crystal; space group; case; functional; remark; result
GaAs(110) contacted by Pt7Cu; -; -; ML-r2SCAN with HSE06 band edges; this method failed a lab check; Schottky barrier height for electrons 0.64 eV
amorphous Al42Zr40Y18 oxide; -; -; ML-r²SCAN; a learned potential made the glass; total dielectric constant (electronic + ionic) 16.6
CaLa3Zn6N10; Cm; V_N[0], N-rich limit; ML-r²SCAN; -; ΔEf -0.42 eV
PtZnSb; F-43m; Pt_i migration, path: the easiest; ML-r2SCAN on a learned potential's paths; -; diffusion barrier 0.87 eV
amorphous Te0.82W0.08B0.05Ti0.05O2.05; -; -; ML-r²SCAN; a learned potential made the glass; total dielectric constant (electronic + ionic) 23.8
HfO2–crystalline Ni3Ir interface; -; -; ML-r²SCAN; a learned potential made the glass; rigid work of separation 1.59 J m-2
CoCd11Bi24; C222; -; ML-r2SCAN+rVV10; -; shear modulus μ 11.7 GPa
amorphous Zr0.4Ti0.31Hf0.21Ta0.08O2.04; -; -; ML-r2SCAN with HSE06's shift; "a learned potential made the glass; this method failed a lab check"; estimated optical band gap Eg from the Tauc plot 4.35 eV
amorphous aluminum lanthanum hafnium oxynitride (La/(Al+La+Hf) = 0.21, Hf/(Al+La+Hf) = 0.15, N/(N+O) = 0.35); -; -; ML-r²SCAN; a learned potential made the glass; total dielectric constant (electronic + ionic) 15.2
C8H7BrN2; P21/c; V_N; ML-DD-RSH-CAM; further charges may be stable; (1+/0) charge transition level above the VBM 1.22 eV
BaV2SiO8; R3m; (11-20) face; ML-r²SCAN; -; ionisation energy 7.86 eV
monolayer GaSe in contact with ZrSiS; -; -; ML-r2SCAN+rVV10 with HSE06 band edges; this method failed a lab check; Schottky barrier height for electrons 1.49 eV
NaZn3MoN7; I-4; Zn_i migration, ion charge: 2, path: the easiest; ML-HSE06 on a learned potential's paths; -; diffusion barrier 0.56 eV
Fe0.59Ta0.33Nb0.08 glass; -; -; ML-r²SCAN; a learned potential made the glass; density 11.70 g/cm3
CdBeTe2; Pmc21; Te_i migration, path: the easiest; ML-HSE06 on a learned potential's paths; -; diffusion barrier 0.21 eV
monolayer GaS in contact with Rh(110); -; -; ML-r2SCAN+rVV10; -; unrelaxed W_sep 1.44 J m-2
MgV4O4(AsO4)4; P-1; -; ML-r2SCAN+U; -; effective hole mass 12.3 mₑ
Li5V3O6F2; Pmma; -; ML-r2SCAN+U; -; ΔEf -2.62 eV per atom
Cu3LiSe2; I4132; -; ML-r²SCAN; -; effective hole mass 1.03 mₑ
HfGeSn; P4/nmm; -; ML-PBEsol; -; estimated energy gap 0.00 eV
Ba3Mn2RhO9; P-3m1; -; ML-r2SCAN+U; -; intraband plasma frequency 1.63 eV
SnMo2O7; Pnna; (001) face; ML-r²SCAN; -; surface energy per unit area 0.29 J m-2
Ga(111) (Cmce) deposited on CrGeTe3(0001) (R-3); -; -; ML-r2SCAN+rVV10 with HSE06 band edges; this method failed a lab check; Schottky barrier height for electrons 0.24 eV
double-layer Mg2Tl2S5; -; -; ML-r2SCAN+rVV10; this method failed a lab check; interlayer separation energy 0.324 J m-2
amorphous SiO2/HfO2 gate stack with 75% In–25% Ba oxide dipole layer; -; -; ML-r²SCAN; "a learned potential made the glass; this method failed a lab check; the HfO2 is largely crystalline"; Vth shift -0.603 V
Cu(111) on Ga2O3(01−12) (corundum structure); -; -; ML-r2SCAN+rVV10 with HSE06 band edges; -; Schottky barrier height for electrons 1.43 eV
monolayer h-BN in contact with Tl(0001); -; -; ML-r2SCAN+rVV10 with HSE06 band edges; this method failed a lab check; Schottky barrier height for electrons 2.17 eV
HfO2–NbFe3 interface; -; -; ML-r²SCAN; a learned potential made the glass; rigid work of separation 2.86 J m-2
Li3Mg3Zn9SbO15; C2/c; -; ML-HSE06; -; estimated energy gap 2.08 eV
I-4 Ni3P(100) on P4/mmm K2PdCl4(100); -; -; ML-r2SCAN+rVV10 with HSE06 band edges; this method failed a lab check; Schottky barrier height for electrons 0.72 eV
germanium disulfide; P21/c; -; ML-r2SCAN+rVV10; -; mean κ_lat at 300 K with no phonon–isotope scattering (r2SCAN phonon BTE) 1.26 W/(m K)
Sr3Ca2Lu10O20; Fmm2; -; ML-r²SCAN; without LO-TO splitting; ω_max(Γ) 646 cm^-1